# Learned estimates of DFT results (not calculations)

YSc₃Zr₂ (Cmcm, No. 63), neutral Va_Zr center, Zr-rich by ML-r²SCAN → defect formation enthalpy ΔHf 2.1 eV
amorphous Zn56Zr30W14 oxide by ML-r²SCAN (remark: a learned potential made the glass) → ε(0) 18
Mg₂PtAg (Pmmm, No. 47) by ML-r²SCAN → electron-phonon resistivity at 300 K 5 μΩ cm
Mg2TeS (P-4m2), interstitial Te by ML-r²SCAN+rVV10 with HSE06 band edges (remark: further charges may be stable) → (+/0) CTL above the VBM 0.6 eV
a-Te₃₀.₈Pb₃.₈O₆₅.₄ by ML-r²SCAN with HSE06's shift (remark: a learned potential made the glass; this method failed a lab check) → estimated optical band gap (Tauc) 3.6 eV
Ag(001) in contact with B-terminated HfB₂(0001) by ML-r²SCAN+rVV10 (remark: this method failed a lab check) → interfacial work of separation 2.9 J m-2
Ti₃PoCl₇ (P3m1, No. 156) by ML-HSE → estimated bandgap 1.6 eV
Ba2CaSr9 (R-3m) by ML-r²SCAN → free-carrier plasma frequency 1.7 eV